the interface of β-Al0.25In0.25Ga1.5O3 with β-Ga0.75Al1.25O3 (substrate: β-Al0.5Ga1.5O3(010)) was studied in an ML model of a dielectric-dependent hybrid+SOC (remark: this method failed a lab check), where its conduction band offset ΔE_c (positive if lower in the first layer) equals 1.37 eV. A vanadium substitutional on gallium in Ga2P4Sr3 (Pnnm) (in the growth that favours it most) was studied in ML-r2SCAN+rVV10 with HSE06 band edges (remark: further charges may be stable), where its defect formation enthalpy with the Fermi energy at midgap equals 0.83 eV. AlInS4Sn2 (I-4) was studied in ML-r2SCAN, where its high-frequency dielectric constant ε_∞ (r2SCAN) equals 9.0. Sn(110)/NbSb2(10-1) was studied in ML-r2SCAN+rVV10 (remark: this method failed a lab check), where its interface separation energy equals 1.00 J m-2. the 1L phosphorene/graphite interface was studied in ML-r2SCAN+rVV10 with HSE06 band edges (remark: this method failed a lab check), where its φ_Bn equals 0.74 eV. Co2Si2Sr (I4/mmm) was studied in ML-r2SCAN, where its modulus of rigidity equals 67 GPa. Within ML-r2SCAN, RuSbIr (P21/c) is found to have a bulk modulus K of 216 GPa. Al4CaGa6H4N12 (P-3) was studied in ML-r2SCAN, where its modulus of rigidity equals 58 GPa. Within ML-r2SCAN, O6SiSrTlY (R3) is found to have a high-frequency dielectric constant ε_∞ (r2SCAN) of 4.35. Within ML-r2SCAN+rVV10 with HSE06 band edges, Cu(001) deposited on rutile-type SiO2(110) is found to have a φ_Bn of 3.46 eV. monolayer MoSSe (Se side down) on NiTe2 was studied in ML-r2SCAN+rVV10 with HSE06 band edges (remark: this method failed a lab check), where its φ_Bn equals 0.96 eV. Au4Sn12Y (Im-3) was studied in ML-r2SCAN, where its bulk modulus K equals 70 GPa. Within ML-r2SCAN+rVV10, B2IN3Sr2 (P21) is found to have a modulus of rigidity of 21.6 GPa. Within ML-r2SCAN, Cs2F4O2Pb (C2/m) is found to have an estimated electronic band gap of 2.21 eV. Nb4O5(101)/SnO2(110), fit 3 was studied in ML-r2SCAN+rVV10 with HSE06 band edges (remark: this method failed a lab check), where its φ_Bn equals -0.52 eV. Ge2O5Sr (Cmcm) was studied in ML-r2SCAN, where its effective mass of electrons equals 0.33 m_e.